## amorphous Hf41Cu38Zr21 oxynitride with 29% N
ML-DFT-r2SCAN results
remark: a learned potential made the glass
static dielectric constant: 22.0

## ZnSi(AlO3)2 (R-3), (10-14) surface
ML-DFT-r2SCAN results
ionization energy: 7.11 eV